Surrogate-model predictions

According to ML-HSE06, As on O's site next to a vacancy of O in rutile SnO2 has a binding energy when E_F lies at mid-gap of 0.79 eV.